Machine-learning estimates, not calculations

Task: estimate the estimated r²SCAN+rVV10 result for Pm-3m BaZrO3 (100) on a Fm-3m K2PtCl6 (100) substrate.
Answer: work of separation per unit area 0.42 J m⁻²

Task: estimate the estimated r²SCAN+rVV10 result for I4/mmm In (001) on a P4/nmm BiOF (001) substrate (remark: this method failed a lab check: work of separation).
Answer: work of separation per unit area 0.35 J m⁻²

Task: estimate the estimated r²SCAN+rVV10 result for Im-3m V(110) on R-3m KErS2(0001) (remark: this method failed a lab check: work of separation).
Answer: work of separation per unit area 0.36 J m⁻²

Task: estimate the estimated r²SCAN+rVV10 result for Fm-3m LaSe (100) on a Pnma GeS (100) substrate (remark: this method failed a lab check: work of separation).
Answer: work of separation per unit area 0.9 J m⁻²